Surrogate-model predictions

Compound; Theory; Remark; Interfacial work of separation [J/m^2]
P63/mmc Ti2GaC(0001) on Pnma Fe3C(010); ML-r²SCAN+rVV10; -; 4.6
Pm-3m TmAu(100) on P42/nmc Zn3P2(001); ML-r²SCAN+rVV10; this method failed a lab check: work of separation; 2.31